Values estimated by a neural network for known or invented materials (not simulated directly).

Task: estimate the ML-r2SCAN+rVV10 shifted to the HSE06 gap result for Li2ZnSrBr6 (Amm2).
Answer: νd 33.6

Task: estimate the ML-r2SCAN shifted to the HSE06 gap + SOC result for BiRh(BO3)2 (R-3).
Answer: νd 12.9

Q: What does ML-r2SCAN+U shifted to the HSE06 gap give for Ba8HfTi7O24 (I4mm)?
A: The νd is 22.5.

Q: What does ML-r2SCAN+rVV10 shifted to the HSE06 gap give for Tl5BrF4 (R-3m)?
A: The νd is 12.3.

Task: estimate the ML-r2SCAN shifted to the HSE06 gap result for K2Ni2Ge5O13 (Cmmm).
Answer: νd 44.7

Q: What does ML-r2SCAN+rVV10 shifted to the HSE06 gap give for Tl2HgNpCl6 (R3)?
A: The νd is 16.5.

Task: estimate the ML-r2SCAN+U shifted to the HSE06 gap result for Li4CrTaO6 (C2).
Answer: νd 36.9

Q: What does ML-r2SCAN shifted to the HSE06 gap give for LiIn3Se2O8(OH)6 (R-3m)?
A: The νd is 51.8.

Q: What does ML-r2SCAN shifted to the HSE06 gap give for ScGeNbO6 (P42nm)?
A: The νd is 27.7.

Q: What does ML-r2SCAN+rVV10 shifted to the HSE06 gap give for Se11H10O2 (P-1)?
A: The νd is 6.5.

Task: estimate the ML-r2SCAN shifted to the HSE06 gap result for BaVF7 (P21/m).
Answer: νd 28.3

Task: estimate the ML-r2SCAN shifted to the HSE06 gap result for SrMoTeO5F2 (R3).
Answer: νd 23.2

Task: estimate the ML-r2SCAN shifted to the HSE06 gap result for CaCo(AsO4)H (C2/c).
Answer: νd 40.0

Task: estimate the ML-r2SCAN shifted to the HSE06 gap result for ScZrTaO6 (P42nm).
Answer: νd 32.6

Q: What does ML-r2SCAN+rVV10 shifted to the HSE06 gap give for TiMoO4F2 (Pc)?
A: The νd is 18.0.

Q: What does ML-r2SCAN shifted to the HSE06 gap give for Ra5Eu8Zn4O21 (I4/m)?
A: The νd is 15.2.